Estimated by a model fitted to DFT

Task: estimate the ML-predicted HSE06 result for Ga at a site normally held by Zn next to Sn substituting for Zn in wurtzite ZnO.
Answer: pair binding energy (Ga_Zn(+1) + Sn_Zn(+1) → Ga_Zn–Sn_Zn(+2)) -0.49 eV

Q: What does ML-estimated HSE06 give for the first-neighbour pair formed by the Nb-on-Zr substitution and the Ag_Zr substitutional defect in monoclinic ZrO2?
A: The defect-pair binding energy for Ag_Zr(0) + Nb_Zr(+1) → Ag_Zr–Nb_Zr(+1) is 0.21 eV.

Task: estimate the estimated HSE06 result for Sc on the Ga sublattice immediately neighbouring one Zn atom in place of a host Ga atom in beta-Ga2O3.
Answer: E_B (neutral) 0.06 eV

Task: estimate the estimated HSE06 result for the C-on-O substitution in the first coordination shell of Li occupying one Al site in α-Al2O3.
Answer: pair binding energy at total charge +1 3.62 eV

Task: estimate the ML-estimated HSE06 result for the Co_i-O_i pair in HfZrO4 in Pc (an ordered alloy).
Answer: fixed-charge binding energy for Co_i(-1) + O_i(-2) → Co_i–O_i(-3) 0.4 eV

Q: What does ML-estimated r2SCAN give for Ge migration by the interstitial mechanism in WS2 in P63/mmc (bulk 2H, charge 0)?
A: The migration barrier is 1.09 eV.

Q: What does ML-predicted HSE06 give for a complex of an extra H atom between lattice sites and Sc occupying one C site at nearest-neighbour separation in 4H-SiC in P63mc?
A: The binding energy (positive if they attract) (Sc_C(-1) + H_i(-1) → Sc_C–H_i(-2)) is 0.06 eV.

Q: What does ML-HSE06 give for the 1NN complex of Na at a site normally held by In with O at an interstitial site in InGaZnO4 in P2/m (an ordered alloy) (remark: shallow levels aren't counted)?
A: The 0/-1 charge-state transition energy above the VBM is 0.94 eV.

Task: estimate the ML-predicted HSE06 result for Te on O's site next to Zr on Hf's site in polar orthorhombic HfO2 (remark: shallow levels aren't counted).
Answer: thermodynamic charge transition level (+4/+2) from the valence band 1.22 eV

Task: estimate the surrogate HSE06 result for a nearest-neighbor pair of an As interstitial and Ti on the Al site in cubic AlAs (remark: shallow levels aren't counted).
Answer: transition level for 0/-1 relative to the VBM 1.56 eV

Q: What does ML-predicted r2SCAN give for diffusing Br interstitials, q = -1 in rutile SnO2?
A: The diffusion barrier is 0.39 eV.

Q: What does estimated r2SCAN give for vacancy-mediated platinum diffusion in NiSi in Pnma (orthorhombic, on Si's site, paired with a vacancy of Si)?
A: The migration barrier is 1.9 eV.

Task: estimate the ML-predicted HSE06 result for Mg replacing a Si atom paired with substitutional Zr on the Si sublattice in β-Si3N4.
Answer: stabilization energy of the pair in Mg_Si(0) + Zr_Si(0) → Mg_Si–Zr_Si(0) 0.55 eV

Q: What does surrogate HSE06 give for a W atom occupying a B site beside Se replacing a N atom in c-BN (remark: shallow levels aren't counted)?
A: The distance of the +2/+1 level below the conduction band is 2.63 eV.

Task: estimate the ML-estimated HSE06 result for the C_O-Ge_Cu complex in cuprite Cu2O (remark: shallow levels aren't counted).
Answer: energy of the +1/0 transition below the conduction band bottom 1.73 eV

Q: What does ML-predicted HSE06 give for the 0 state of Ga_i in ZnTe in F-43m (zinc-blende)?
A: The energy barrier for diffusion (excluding formation) is 0.94 eV.

Task: estimate the ML-HSE06 result for zinc replacing a germanium atom next to a manganese atom at an interstitial site in zinc-blende SiGe (an ordered alloy).
Answer: binding energy evaluated at the conduction band's bottom 0.73 eV

Q: What does ML-predicted HSE06 give for a complex of Al replacing an In atom and Be at an In site in zinc-blende InP?
A: The binding energy with the Fermi level at the conduction band's bottom is -0.06 eV.

Task: estimate the ML-predicted HSE06 result for the Al_Ti-Sn_Ti complex in anatase TiO2.
Answer: complex binding energy with E_F at the host's own trapped hole's level 0.18 eV

Task: estimate the ML-HSE06 result for a substitutional N impurity adjacent to the vanadium interstitial in diamond cubic silicon in Fd3̄m.
Answer: binding energy of the complex for neutral pair from neutral constituents (> 0 is attractive) 2.32 eV

Q: What does ML-HSE06 give for C on O's site next to interstitial vanadium (V, which isn't a vacancy) in MgO in Fm-3m?
A: The complex binding energy (positive if bound) for (C_O-vanadium_i) (q = +5) formed from C_O (q = +2) + vanadium_i (q = +3) is -0.86 eV.

Q: What does surrogate HSE06 give for a Ca atom occupying a Be site next to Re substituting for Be in wurtzite BeO (remark: shallow levels aren't counted)?
A: The thermodynamic charge transition level (+1/0) from the valence band is 6.15 eV.

Task: estimate the surrogate HSE06 result for a complex of an interstitial C atom and substitutional C on the N site at nearest-neighbour separation in wurtzite AlN in P63mc.
Answer: complex binding energy for total charge -1 1.37 eV

Q: What does surrogate HSE06 give for the nearest-neighbour configuration of one Na atom in place of a host Ca atom and a single Sr atom replacing Ca in α-CaF2?
A: The charge-neutral pair binding energy is 0.33 eV.